Estimated by a model fitted to DFT

{"compound": "α-aluminum oxide", "space_group": "R-3c", "system": "indium–magnesium complex (In_Al–Mg_Al)", "method": "surrogate HSE06", "binding energy (positive if they attract) (Fermi level at the conduction band's bottom) [eV]": -0.68}
{"compound": "fluorite cerium dioxide", "system": "phosphorus dopant on a cerium site complexed with a vanadium interstitial defect", "method": "ML-estimated HSE06", "binding energy (positive if they attract) (P_Ce(+1) + vanadium_i(+1) → P_Ce–vanadium_i(+2)) [eV]": 1.46}
{"compound": "h-BN", "space_group": "P63/mmc", "system": "Ge on B's site next to Hf on B's site", "method": "ML-predicted HSE06", "binding energy (positive if they attract) (between neutral defects) [eV]": 2.25}
{"compound": "cubic zinc telluride", "system": "copper–phosphorus complex (Cu_Zn–P_Te)", "method": "estimated HSE06", "binding energy (positive if they attract) (Cu_Zn(0) + P_Te(-1) → Cu_Zn–P_Te(-1)) [eV]": 0.09}
{"compound": "zincblende zinc sulphide", "system": "aluminum–cobalt complex (Al_Zn–Co_i)", "method": "surrogate HSE06", "binding energy (positive if they attract) (Al_Zn(+1) + Co_i(+2) → Al_Zn–Co_i(+3)) [eV]": -0.97}
{"compound": "beta-Si3N4", "space_group": "P63/m", "system": "Cd on Si's site next to a vacancy of N", "method": "surrogate HSE06", "binding energy (positive if they attract) (Cd_Si(-2) + v_N(-1) → Cd_Si–v_N(-3)) [eV]": 0.38}
{"compound": "sinoite (disilicon dinitride oxide)", "system": "phosphorus dopant on a silicon site complexed with a vanadium interstitial defect", "method": "ML-predicted HSE06", "binding energy (positive if they attract) (between neutral defects) [eV]": 3.34}
{"compound": "2H-tungsten diselenide", "system": "scandium–hydrogen complex (Sc_W–H_i)", "method": "ML-HSE06", "binding energy (positive if they attract) (Fermi level at the valence band's top) [eV]": 0.64}
{"compound": "hexagonal lanthana", "space_group": "P-3m1", "system": "magnesium–copper complex (Mg_La–Cu_i)", "method": "surrogate HSE06", "binding energy (positive if they attract) (Mg_La(-1) + Cu_i(+2) → Mg_La–Cu_i(+1)) [eV]": 1.01}
{"compound": "monoclinic zirconium dioxide", "space_group": "P21/c", "system": "tin–titanium complex (Sn_Zr–Ti_Zr)", "method": "estimated HSE06", "binding energy (positive if they attract) (Fermi level at the host's own trapped hole's level) [eV]": -0.03}
{"compound": "carbon", "space_group": "Fd-3m", "system": "lithium–beryllium complex (Li_C–Be_i)", "method": "ML-predicted HSE06", "binding energy (positive if they attract) (Fermi level at the valence band's top) [eV]": 2.42}
{"compound": "zinc-blende CdTe", "space_group": "F-43m", "system": "Se on Te's site next to a vacancy of Te", "method": "ML-estimated HSE06", "binding energy (positive if they attract) (Se_Te(0) + v_Te(+2) → Se_Te–v_Te(+2)) [eV]": 0.06}